Properties predicted by machine learning for known or invented materials:

When a Sb-on-Zn antisite in Ba2ZnSbN (#11) (at the allowed chemical potentials that minimize its formation energy) is calculated with ML-r²SCAN with HSE06 band edges (remark: further charges may be stable), the formation energy with Fermi level in mid gap is 1.7 eV.
We ran an ML model of the study of a defect (r²SCAN, against HSE06's band edges, with one trapped carrier's self-interaction removed) on substitutional Ta on the Mo site in PbScRhMoO6 (#146) (remark: further charges may be stable) and found that its defect's formation energy in mid-gap, under the growth that favours it is 0.5 eV.
We ran ML-r²SCAN with HSE06 band edges on substitutional Pt on the Ag site in Ag2BeSnSe4 (#121) (at the allowed chemical potentials that minimize its formation energy) (remark: further charges may be stable) and found that its formation energy with Fermi level in mid gap is 1.7 eV.
We ran ML-r²SCAN with HSE06 band edges on substitutional La on the Ba site in barium magnesium disilicate (Ba2MgSi2O7) (#15) (at the allowed chemical potentials that minimize its formation energy) (remark: further charges may be stable) and found that its formation energy with Fermi level in mid gap is -0.9 eV.
When interstitial O in CaBeB2O5 (P21/m) (in the growth that favours it most) is calculated with ML-r²SCAN with HSE06 band edges (remark: further charges may be stable), the formation energy with Fermi level in mid gap is 1.2 eV.
We ran ML-r²SCAN with HSE06 band edges on substitutional Al on the Si site in Ag2ZnSiS4 (#7) (at the allowed chemical potentials that minimize its formation energy) (remark: further charges may be stable) and found that its formation energy with Fermi level in mid gap is 0.0 eV.
We ran ML-r²SCAN with HSE06 band edges on substitutional Ti on the Al site in α-cuprous aluminum tetrachloride (at the allowed chemical potentials that minimize its formation energy) (remark: further charges may be stable) and found that its formation energy with Fermi level in mid gap is 1.2 eV.
When substitutional Mg on the Cu site in CuBSe2 (#122) is calculated with an ML model of the study of a defect (r²SCAN, against HSE06's band edges) (remark: further charges may be stable), the defect's formation energy in mid-gap, under the growth that favours it is 2.0 eV.
We ran ML-r²SCAN with HSE06 band edges on substitutional Ni on the Ga site in ordered Ga0.5Al0.5As (#122) (at the allowed chemical potentials that minimize its formation energy) (remark: further charges may be stable) and found that its formation energy with Fermi level in mid gap is 1.2 eV.
We ran ML-r²SCAN with HSE06 band edges on substitutional Co on the Ta site in M-type holmium tantalate (at the allowed chemical potentials that minimize its formation energy) (remark: further charges may be stable) and found that its formation energy with Fermi level in mid gap is 0.7 eV.
We ran ML-r²SCAN+rVV10 with HSE06 band edges on a vacancy on the Hg sublattice in Na2HgSnTe3S (#8) (at the allowed chemical potentials that minimize its formation energy) (remark: further charges may be stable) and found that its formation energy with Fermi level in mid gap is 1.2 eV.
When substitutional Mg on the Cu site in CuGa2AsTe2 (#119) (at the allowed chemical potentials that minimize its formation energy) is calculated with ML-r²SCAN+rVV10 with HSE06 band edges (remark: further charges may be stable), the formation energy with Fermi level in mid gap is 0.7 eV.
We ran ML-r²SCAN+rVV10 with HSE06 band edges on a native Te interstitial in cadmium telluride (CdTe) (#154) (at the allowed chemical potentials that minimize its formation energy) (remark: further charges may be stable) and found that its formation energy with Fermi level in mid gap is 1.3 eV.
When an interstitial H atom in ordered Hf0.75Zr0.25O2 (#2) is calculated with an ML model of the study of a defect (r²SCAN, against HSE06's band edges) (remark: further charges may be stable), the defect's formation energy in mid-gap, under the growth that favours it is 1.0 eV.
When an interstitial H atom in magnesium thioaluminate (MgAl2S4) (#166) (at the allowed chemical potentials that minimize its formation energy) is calculated with ML-r²SCAN+rVV10 with HSE06 band edges (remark: further charges may be stable), the formation energy with Fermi level in mid gap is 1.4 eV.
We ran ML-r²SCAN with HSE06 band edges on an interstitial Mg atom in LaCu2O2 (#141) (at the allowed chemical potentials that minimize its formation energy) (remark: further charges may be stable) and found that its formation energy with Fermi level in mid gap is 3.2 eV.
When a Ca-on-Ga antisite in CaGaF5 (#15) (at the allowed chemical potentials that minimize its formation energy) is calculated with ML-r²SCAN with HSE06 band edges (remark: further charges may be stable), the formation energy with Fermi level in mid gap is 0.5 eV.
We ran ML-r²SCAN with HSE06 band edges on Nb on Cu's site in Cu2InAlS4 (I-42m) (in the growth that favours it most) (remark: further charges may be stable) and found that its formation energy with Fermi level in mid gap is 3.0 eV.
When substitutional As on the Ge site in Ag2CdGeSe4 (#121) (at the allowed chemical potentials that minimize its formation energy) is calculated with ML-r²SCAN+rVV10 with HSE06 band edges (remark: further charges may be stable), the formation energy with Fermi level in mid gap is 0.8 eV.
When substitutional Pt on the Zn site in ZnInAlO4 (#63) (at the allowed chemical potentials that minimize its formation energy) is calculated with ML-r²SCAN with HSE06 band edges (remark: further charges may be stable), the formation energy with Fermi level in mid gap is 1.5 eV.
When substitutional P on the Si site in Cu2BeSiS4 (#121) (at the allowed chemical potentials that minimize its formation energy) is calculated with ML-r²SCAN with HSE06 band edges (remark: further charges may be stable), the formation energy with Fermi level in mid gap is 2.3 eV.
When a Ca-on-O antisite in Ca6Ge2O (#14) (at the allowed chemical potentials that minimize its formation energy) is calculated with ML-r²SCAN+rVV10 with HSE06 band edges (remark: further charges may be stable), the formation energy with Fermi level in mid gap is 3.3 eV.
When substitutional Co on the S site in BiIrS (#198) (at the allowed chemical potentials that minimize its formation energy) is calculated with ML-r²SCAN with HSE06 band edges (remark: further charges may be stable), the formation energy with Fermi level in mid gap is 2.6 eV.
When substitutional Cd on the As site in GaAl2As3 (#9) (at the allowed chemical potentials that minimize its formation energy) is calculated with ML-r²SCAN+rVV10 with HSE06 band edges (remark: further charges may be stable), the formation energy with Fermi level in mid gap is 2.8 eV.
When an interstitial H atom in Bi2C3O9 (#176) (at the allowed chemical potentials that minimize its formation energy) is calculated with ML-r²SCAN with HSE06 band edges (remark: further charges may be stable), the formation energy with Fermi level in mid gap is 0.8 eV.
When a native Se interstitial in ordered BeTe0.125Se0.875 (#216) (at the allowed chemical potentials that minimize its formation energy) is calculated with ML-r²SCAN with HSE06 band edges (remark: further charges may be stable), the formation energy with Fermi level in mid gap is 4.0 eV.
When Al on Si's site in Ge2SiO6 (C2/c) (in the growth that favours it most) is calculated with ML-r²SCAN with HSE06 band edges (remark: further charges may be stable), the formation energy with Fermi level in mid gap is 1.1 eV.
When Tb on Na's site in NaW2O5(AsO4) (P212121) (in the growth that favours it most) is calculated with ML-r²SCAN with HSE06 band edges (remark: further charges may be stable), the formation energy with Fermi level in mid gap is -1.0 eV.
When substitutional La on the Ba site in Ba2Ta2O7 (#63) is calculated with an ML model of the study of a defect (r²SCAN, against HSE06's band edges) (remark: further charges may be stable), the defect's formation energy in mid-gap, under the growth that favours it is -1.8 eV.
We ran ML-r²SCAN with HSE06 band edges on a vacancy on the Sn sublattice in Pb2ZrSnO6 (#107) (at the allowed chemical potentials that minimize its formation energy) (remark: further charges may be stable) and found that its formation energy with Fermi level in mid gap is 1.7 eV.
When substitutional Sn on the Sb site in SrSb2F12 (#2) (at the allowed chemical potentials that minimize its formation energy) is calculated with ML-r²SCAN+rVV10 with HSE06 band edges (remark: further charges may be stable), the formation energy with Fermi level in mid gap is 0.6 eV.
When interstitial O in BaHg(CO3)2 (P321) (in the growth that favours it most) is calculated with ML-r²SCAN with HSE06 band edges (remark: further charges may be stable), the formation energy with Fermi level in mid gap is 2.4 eV.